crystal; space group; system; functional; remark; result
SrCaGeNbO6; F-43m, #216; -; ML-DFT-HSE06; -; estimated E_gap 0.00 eV
Zr2Y2Sc5Pb; P4/mmm, #123; -; ML-DFT-r2SCAN; -; incompressibility 59 GPa
monolayer WSe2 on AuIn2(111); -; -; ML-r2SCAN+rVV10 with HSE06 band edges; this method failed a lab check; n-type Schottky barrier height 0.74 eV
RuIr5; P4/mmm, #123; -; ML-DFT-r2SCAN; without LO-TO splitting; highest-frequency Γ mode without LO–TO splitting 223 1/cm
terbium sesquioxide (Tb2O3); Iba2, #45; -; ML-DFT-r2SCAN; -; ε_∞ (r2SCAN) 3.90
La4SiAg4Bi2Te6; I4; -; ML-r2SCAN+rVV10; -; Drude plasma energy ħΩ_p 2.60 eV
tellurium (Te); P63/mmc, #194; dilute Cu dopant; ML-DFT-r2SCAN; -; ΔH_sol (elemental solute reference) 0.25 eV
Ga3Ag2; P-1, #2; -; ML-DFT-r2SCAN; -; Drude plasma energy ħΩ_p 6.84 eV
BaSr2GaN3; P-42m; (101) surface; an ML model of the study of adsorption in HSE06 (starting from r2SCAN+rVV10's structures); -; adsorption energy E_ads of S at the HSE06 level -1.97 eV
magnesium molybdate (MgMoO4); P2/c, #13; lithium dopant on a magnesium site (Li_Mg); ML-DFT-HSE06; further charges may be stable; (0/−1) CTL above the VBM 0.84 eV
LaCo(010) slab; Cmcm, #63; -; ML-DFT-r2SCAN; -; ΔE_H* (r2SCAN) -0.76 eV
Ba2SrGe2O7; C2/c, #15; silver dopant on a strontium site (Ag_Sr); ML-DFT-HSE06; further charges may be stable; (0/−1) CTL above the VBM 1.71 eV
amorphous Si87Ba13 oxide; -; -; ML-r2SCAN with HSE06's shift; "a learned potential made the glass; this method failed a lab check"; estimated optical gap E_opt from Tauc extrapolation 6.64 eV
Li2CeCoH8; P-3m1, #164; -; ML-DFT-r2SCAN; -; effective mass (holes) 12.1 m0
SrLaMnFeO6; R3, #146; -; ML-r2SCAN+U; without LO-TO splitting; highest-frequency Γ mode without LO–TO splitting 709 1/cm
V3AgSnTeS8; P21/m, #11; -; ML-DFT-HSE06; -; estimated E_gap 0.45 eV